ML estimates for materials that may not exist

When Ti₂In₂N (titanium indium nitride) (R-3m, rhombohedral) is calculated with ML-r²SCAN+rVV10, the interband ε2 (2 eV) is 23.3.